{"formula": "(110) Na3NbO4 surface", "sg": "I-43m", "case": "from the bulk band edges", "xc": "ML-HSE", "ionization potential [eV]": 5.9}
{"formula": "(010) MoH4NaMnP2Se7·3H2O surface", "sg": "Cc", "case": "from the bulk band edges", "xc": "ML-r²SCAN+U", "ionization potential [eV]": 5.4}
{"formula": "Mg2(O2)F2", "sg": "C2/m", "case": "(110) surface, from the bulk band edges", "xc": "ML-r²SCAN", "ionization potential [eV]": 6.3}
{"formula": "Ca2Si5N8", "sg": "Pmn21", "case": "(010) surface, from the bulk band edges", "xc": "ML-HSE", "ionization potential [eV]": 5.3}
{"formula": "(0001) As2SrZn2 surface", "sg": "P-3m1", "case": "from the bulk band edges", "xc": "ML-HSE", "ionization potential [eV]": 4.8}
{"formula": "(1-11) C6H9N15O4 surface", "sg": "P-1", "case": "from the bulk band edges", "xc": "ML-r²SCAN", "ionization potential [eV]": 6.5}
{"formula": "(101) AgBaFS surface", "sg": "P4/nmm", "case": "from the bulk band edges", "xc": "ML-HSE", "ionization potential [eV]": 4.6}
{"formula": "LuB3O6", "sg": "R3c", "case": "(11-20) surface, from the bulk band edges", "xc": "ML-HSE", "ionization potential [eV]": 8.8}
{"formula": "Ba2Bi2O5", "sg": "Pnma", "case": "(210) surface, from the bulk band edges", "xc": "ML-r²SCAN", "ionization potential [eV]": 4.7}
{"formula": "(100) HfMg2S4 surface", "sg": "Cmmm", "case": "from the bulk band edges", "xc": "ML-r²SCAN", "ionization potential [eV]": 6.2}
{"formula": "Ga(BrO3)3", "sg": "P63", "case": "(10-10) surface, from the bulk band edges", "xc": "ML-r²SCAN", "ionization potential [eV]": 9.1}
{"formula": "(100) P2S8Zr surface", "sg": "C2", "case": "from the bulk band edges", "xc": "ML-HSE", "ionization potential [eV]": 6.5}
{"formula": "(001) FO3PrTi surface", "sg": "C2/m", "case": "from the bulk band edges", "xc": "ML-r²SCAN", "remark": "4f levels left out", "ionization potential [eV]": 6.9}
{"formula": "Hf2Rh2BiSb", "sg": "Pm", "case": "(101) surface, from the bulk band edges", "xc": "ML-HSE", "ionization potential [eV]": 4.2}
{"formula": "(11-21) HgS2Se2W2 surface", "sg": "P-3m1", "case": "from the bulk band edges", "xc": "ML-HSE", "ionization potential [eV]": 5.2}
{"formula": "C4H8CuN2O6", "sg": "P21/c", "case": "(010) surface, from the bulk band edges", "xc": "ML-r²SCAN+U", "ionization potential [eV]": 6.0}
{"formula": "(010) BeGe2O5 surface", "sg": "Pnnm", "case": "from the bulk band edges", "xc": "ML-HSE", "ionization potential [eV]": 9.6}
{"formula": "(10-14) Nb2O11SrV2 surface", "sg": "R-3m", "case": "from the bulk band edges", "xc": "ML-HSE", "ionization potential [eV]": 8.9}
{"formula": "(001) Be4HgTe5 surface", "sg": "I-4", "case": "from the bulk band edges", "xc": "ML-r²SCAN", "ionization potential [eV]": 5.2}
{"formula": "(114) Ba2S4Sn surface", "sg": "I4/mmm", "case": "from the bulk band edges", "xc": "ML-r²SCAN+rVV10", "ionization potential [eV]": 5.3}
{"formula": "(331) CoSnV surface", "sg": "F-43m", "case": "from the bulk band edges", "xc": "ML-HSE", "ionization potential [eV]": 4.9}
{"formula": "Rb5GeP3", "sg": "Pnma", "case": "(100) surface, from the bulk band edges", "xc": "ML-HSE", "ionization potential [eV]": 2.3}
{"formula": "(110) Cs2MnO4Si surface", "sg": "Pmn21", "case": "from the bulk band edges", "xc": "ML-r²SCAN+U", "ionization potential [eV]": 2.5}
{"formula": "SiGeSe2O2", "sg": "I-42m", "case": "(102) surface, from the bulk band edges", "xc": "ML-HSE", "ionization potential [eV]": 7.2}
{"formula": "(100) C6Cs2KN9 surface", "sg": "Pmm2", "case": "from the bulk band edges", "xc": "ML-HSE", "ionization potential [eV]": 6.8}
{"formula": "(101) CaGd2HfKO8Sc surface", "sg": "P-421m", "case": "from the bulk band edges", "xc": "ML-r²SCAN", "ionization potential [eV]": 5.1}
{"formula": "(001) Al2CaO4 surface", "sg": "P21/c", "case": "from the bulk band edges", "xc": "ML-r²SCAN", "ionization potential [eV]": 7.3}
{"formula": "(10-1) C3N2Si3Sr surface", "sg": "P-1", "case": "from the bulk band edges", "xc": "ML-r²SCAN", "ionization potential [eV]": 3.9}
{"formula": "(100) CrO4Ra surface", "sg": "I41/amd", "case": "from the bulk band edges", "xc": "ML-HSE", "ionization potential [eV]": 8.1}
{"formula": "Y2NiSiO6", "sg": "P21", "case": "(20-1) surface, from the bulk band edges", "xc": "ML-r²SCAN+U", "ionization potential [eV]": 6.1}
{"formula": "(0001) AlF10LiMn2Tl surface", "sg": "P-31c", "case": "from the bulk band edges", "xc": "ML-HSE", "ionization potential [eV]": 6.4}
{"formula": "(111) B2Ba2Cs4O7 surface", "sg": "C2221", "case": "from the bulk band edges", "xc": "ML-HSE", "ionization potential [eV]": 3.3}